Estimates, from a fitted model

For each compound: ML-estimated Debye temperature [K]; ML-estimated melting temperature T_m [K]; ML-estimated volume per atom [Å³]; ML-estimated energy of formation [eV/atom]
As2NdPd: 270, 1512, 20.3, -1.01
SiPRuRh: 400, 1670, 13.28, -0.71
Sc3Ge: 380, 1905, 21.3, -0.67
Au0.6Pd0.4Te2: 180, 932, 26.2, -0.15
SrZnAsF: 320, 1538, 19.33, -2.05
hexagonal Y10Rh0.96Mg0.04Al3 (P63/mmc): 270, 1336, 27.4, -0.40
Rh0.98Li0.1Ge: 350, 1472, 14.95, -0.56
Ni3GeC2: 450, 1221, 10.15, 0.02